Properties predicted by machine learning for possibly hypothetical materials:

Hg2SrZnS4 in C2/c, monoclinic (at 300 K) was studied in ML-r2SCAN meta-GGA, where its isotopically pure lattice thermal conductivity equals 0.67 W/(m K). TaNiIn in F-43m, cubic (at 300 K) was studied in ML-r2SCAN meta-GGA, where its isotopically pure lattice thermal conductivity equals 18.1 W/(m K). SrCuNiF6 in C2, monoclinic (at 300 K) was studied in ML-r2SCAN+U, where its isotopically pure lattice thermal conductivity equals 2.52 W/(m K). BaCd2P2 in I4/mmm, tetragonal was studied in ML-r2SCAN+rVV10, where its mean lattice thermal conductivity with one isotope of each element at 300 K by the Boltzmann equation in r2SCAN equals 2.20 W/(m K). Within ML-r2SCAN meta-GGA, Be12Sn2O15 in P3m1, trigonal (temperature: 300) is found to have a mean lattice thermal conductivity with one isotope of each element at 300 K by the Boltzmann equation in r2SCAN of 18.6 W/(m K). CaZn3S4 in Pmn21, orthorhombic (at 300 K) was studied in ML-r2SCAN+rVV10, where its isotopically pure lattice thermal conductivity equals 4.8 W/(m K). Within ML-r2SCAN meta-GGA, CsKSr2P2O8 in P-1, triclinic is found to have a mean lattice thermal conductivity with one isotope of each element at 300 K by the Boltzmann equation in r2SCAN of 1.05 W/(m K). FeMo2O4 in I41/amd, tetragonal (at 300 K) was studied in ML-r2SCAN+U, where its isotopically pure lattice thermal conductivity equals 12.4 W/(m K). PtP2 in Pca21, orthorhombic (temperature: 300) was studied in ML-r2SCAN meta-GGA, where its mean lattice thermal conductivity with one isotope of each element at 300 K by the Boltzmann equation in r2SCAN equals 66 W/(m K). KAgLaNbO5 in P21 (at 300 K) was studied in ML-r2SCAN meta-GGA, where its isotopically pure lattice thermal conductivity equals 1.46 W/(m K). Within ML-r2SCAN+rVV10, CaCdZn2Se4 in I-42m is found to have a mean lattice thermal conductivity with one isotope of each element at 300 K by the Boltzmann equation in r2SCAN of 2.44 W/(m K). KSr2NpBr8 in P2/m, monoclinic (at 300 K) was studied in ML-r2SCAN+rVV10, where its isotopically pure lattice thermal conductivity equals 0.72 W/(m K). Within ML-r2SCAN meta-GGA, C8H14N4O6P2 in P-1 is found to have a mean lattice thermal conductivity with one isotope of each element at 300 K by the Boltzmann equation in r2SCAN of 1.83 W/(m K). Cu2ZnSnTe2Se2 in C2, monoclinic (temperature: 300) was studied in ML-r2SCAN meta-GGA, where its mean lattice thermal conductivity with one isotope of each element at 300 K by the Boltzmann equation in r2SCAN equals 6.7 W/(m K). Within ML-r2SCAN meta-GGA, Mn2CdS3 in Fdd2 (at 300 K) is found to have an isotopically pure lattice thermal conductivity of 6.0 W/(m K). KHMnO2 in C2/m (at 300 K) was studied in ML-r2SCAN+U, where its isotopically pure lattice thermal conductivity equals 3.7 W/(m K). W2Si3As3S4 in P-6, hexagonal (temperature: 300) was studied in ML-r2SCAN meta-GGA, where its mean lattice thermal conductivity with one isotope of each element at 300 K by the Boltzmann equation in r2SCAN equals 65 W/(m K). SnOAsK in Pnma, orthorhombic was studied in ML-r2SCAN+rVV10, where its mean lattice thermal conductivity with one isotope of each element at 300 K by the Boltzmann equation in r2SCAN equals 2.49 W/(m K). Ca2SnSiSb4 in I-4, tetragonal was studied in ML-r2SCAN meta-GGA, where its mean lattice thermal conductivity with one isotope of each element at 300 K by the Boltzmann equation in r2SCAN equals 0.63 W/(m K). Within ML-r2SCAN meta-GGA, Cs2Na2HfO4 in Ibam (at 300 K) is found to have an isotopically pure lattice thermal conductivity of 1.33 W/(m K). Within ML-r2SCAN+rVV10, MgZn2Be3Te6 in P21 (at 300 K) is found to have an isotopically pure lattice thermal conductivity of 12.4 W/(m K). Ca3CoN3 in P63/m, hexagonal (at 300 K) was studied in ML-r2SCAN meta-GGA, where its isotopically pure lattice thermal conductivity equals 7.7 W/(m K). Within ML-r2SCAN meta-GGA, NaAlCd2Ga2SnTe5 in Pmmn, orthorhombic (at 300 K) is found to have an isotopically pure lattice thermal conductivity of 1.36 W/(m K). Within ML-r2SCAN meta-GGA, Zn2SiSe2 in Imm2, orthorhombic (temperature: 300) is found to have a mean lattice thermal conductivity with one isotope of each element at 300 K by the Boltzmann equation in r2SCAN of 11.9 W/(m K). MgZn4S5 in P3m1, trigonal (at 300 K) was studied in ML-r2SCAN meta-GGA, where its isotopically pure lattice thermal conductivity equals 20.2 W/(m K). CuMgO2 in P4/mmm, tetragonal (at 300 K) was studied in ML-r2SCAN+U, where its isotopically pure lattice thermal conductivity equals 23.7 W/(m K). LuS2 in Pnma, orthorhombic (temperature: 300) was studied in ML-r2SCAN meta-GGA, where its mean lattice thermal conductivity with one isotope of each element at 300 K by the Boltzmann equation in r2SCAN equals 2.77 W/(m K). Be6BPO4N4 in Pnma, orthorhombic (at 300 K) was studied in ML-r2SCAN meta-GGA, where its isotopically pure lattice thermal conductivity equals 94 W/(m K). SrMgB12 in P4/mmm, tetragonal (at 300 K) was studied in ML-r2SCAN meta-GGA, where its isotopically pure lattice thermal conductivity equals 23.2 W/(m K). YTiAsO6 in P-31c, trigonal was studied in ML-r2SCAN meta-GGA, where its mean lattice thermal conductivity with one isotope of each element at 300 K by the Boltzmann equation in r2SCAN equals 8.1 W/(m K). Within ML-r2SCAN meta-GGA, Ag3Ga3Cd3Sb4S12 in R3 (temperature: 300) is found to have a mean lattice thermal conductivity with one isotope of each element at 300 K by the Boltzmann equation in r2SCAN of 0.88 W/(m K). Sr2FeCoSi4O12 in C2, monoclinic (at 300 K) was studied in ML-r2SCAN+U, where its isotopically pure lattice thermal conductivity equals 3.8 W/(m K).